crystal, symmetry, case, functional, remark, result
Cu3Ni3Zn, "P63/m, No. 176", -, ML-r2SCAN, -, free-carrier plasma frequency 4.43 eV
As3Mg4Na, "R-3m, No. 166", Ni-on-Mg substitution (NiMg), ML-r2SCAN with HSE06 band edges, further charges may be stable, (0/−1) charge transition level above the VBM 0.85 eV
Sc2S3, Fddd, S vacancy, ML-r2SCAN with HSE06 band edges, further charges may be stable, (+1/0) charge transition level above the VBM 1.96 eV
BeMg3S4, "I-42m, No. 121", "(102) slab, from the bulk band edges", ML-r2SCAN, -, ionization energy 6.70 eV